Rough figures, taken from calculations and perturbed at random.

According to approximate r²SCAN+rVV10 with HSE06 band edges, the Ev(BiOI) - Ev(MoS2) for the 2D heterostructure molybdenum disulfide/bismuth oxyiodide (remark: this method failed a lab check: barrier for holes) equals -0.92 eV.
The short answer is that the approximate r²SCAN+rVV10 with HSE06 band edges φBn for Ag(111) on Mg2SiO4(100) (olivine structure) is 3.54 eV.
Method: approximate DFT (r2SCAN); property: 3D migration barrier; structure: migration of the He interstitial in bixbyite yttrium oxide (charge state 0); value: 0.9 eV.
This section concerns Al3Sc(111) in contact with ZrO2-ended barium zirconate (001), whose φBn in approximate r²SCAN+rVV10 with HSE06 band edges is 1.05 eV.
The table lists the approximate hybrid DFT (HSE06) interfacial segregation energy relative to bulk In0.5Al0.5As for substitutional O on the As site at the In0.5Al0.5As/In0.5Ga0.5As(001) interface (incorporated dose: 1.44x10^14 at/cm2) as 0.03 eV.
The φBp obtained with approximate r²SCAN+rVV10 with HSE06 band edges for orthorhombic platinum silicide (101)/orthorhombic lanthanum gallate (001) (remark: this method failed a lab check: a barrier's change between two metals on one substrate) is 3.09 eV.
Entry for Si on N's site next to Si on N's site in β-Si3N4 (P63/m): approximate hybrid DFT (HSE06) association energy (neutral pair from neutral constituents, positive means attraction) = about 4.80 eV.
At the approximate DFT (r2SCAN) level, the minimum computed energy of the pair at 4.13 Å relative to the pair at its shortest separation (total charge 0) for a pair made of a vacant O site and a C dopant on an O site in bixbyite indium oxide (Ia-3, cubic) is about 1.3 eV.
If approximate hybrid DFT (HSE06) is used for a pair made of a vacant As site and a Be dopant on a Ga site in CuAu-I ordered In0.5Ga0.5As (P-4m2, tetragonal, modeled as an ordered alloy), the resulting association energy (neutral pair from neutral constituents, positive means attraction) is about 1.29 eV.
Turning to a pair made of a vanadium dopant on a Si site and a Be dopant on a Si site in 4H-silicon carbide, the approximate hybrid DFT (HSE06) association energy (Be_Si⁻ + vanadium_Si⁰ → (Be_Si-vanadium_Si)⁻, positive means attraction) amounts to about 0.7 eV.
For β-Ga2O3/β-AlIn0.25Ga0.75O3 on β-Ga2O3(001) (remark: this method failed a lab check: barrier for holes), we find the approximate dielectric-dependent hybrid + SOC Ev(β-Ga2O3) - Ev(β-AlIn0.25Ga0.75O3) to be about -0.13 eV.
Q: What is the approximate hybrid DFT (HSE06) solute energy difference (germanium interior minus silicon interior) for the Ge/Si(110) heterojunction with Pb on an interfacial Ge or Si site (incorporated dose: 1.59x10^14 at/cm2)? A: about -0.12 eV.
If approximate hybrid DFT (HSE06) is used for migration of the Fe interstitial in zircon-type ZrSiO4 (charge state +3, unpaired electrons: 5), the resulting migration energy (Em) parallel to [0 0 1] is 0.3 eV.
What does approximate hybrid DFT (HSE06) give for the association energy (neutral pair from neutral constituents, positive means attraction) of a pair made of a vacant W site and a Nb dopant on a W site in 2H-tungsten disulfide? about 0.20 eV.
With exchange and correlation described by approximate r²SCAN+rVV10 with HSE06 band edges, the Ec(MoS2) - Ec(PbTiO3) for a hexagonal molybdenum disulfide (0001)/tetragonal lead titanate (100) junction is about -1.4 eV.
Going by approximate DFT (r2SCAN), the E_mig within the (0 0 1) plane for W migration by the interstitial mechanism in BeO (P63mc, wurtzite, charge +2, unpaired electrons: 2) should be about 1.56 eV.
Here the work of separation (WoS) for a cubic lanthanum monosulfide (100)/hexagonal Ta3AlC2(0001) junction is given by approximate r²SCAN+rVV10 as 2.2 J m-2.
